These calculated values have been blurred a little, so none is exact

compound; space group; system; functional; remark; result
α-Al₂O₃; -; (C_O–Hf_Al) defect complex; approximate HSE06; "C_O–Hf_Al(+5) may not be converged; the host may rearrange around C_O–Hf_Al(+5); C_O(+4) may not be converged"; pairing energy ((C_O-Hf_Al)[5+] formed from C_O[4+] + Hf_Al[+], positive = bound) -1.52 eV
diamond (C); -; (Al_C–P_C) defect complex; approximate HSE06; -; pairing energy (Fermi level in the middle of the gap, positive = bound) -0.43 eV
InP; -; (S_P–Si_In) defect complex; approximate HSE06; -; pairing energy (neutral defects, positive = bound) -0.94 eV
wurtzite GaN; P63mc; C on Ga's site next to Ca on Ga's site; approximate HSE06; -; pairing energy ((C_Ga-Ca_Ga)[+] formed from C_Ga[+] + Ca_Ga[0], positive = bound) 1.93 eV